These calculated values have been blurred a little, so none is exact

| crystal | space group | case | functional | result |
|---|---|---|---|---|
| monoclinic ZrO2 | P21/c | Y_Zr-V_O pair | approximate HSE06 | complex binding energy, Y_Zr(-1) + v_O(+2) → Y_Zr–v_O(+1) 0.57 eV |
| 4H-SiC | - | Ge-on-Si substitution paired with a vanadium-on-Si substitution | approximate HSE06 hybrid DFT | pair binding energy for E_F = E_v + E_g/2 (> 0 is attractive) -0.45 eV |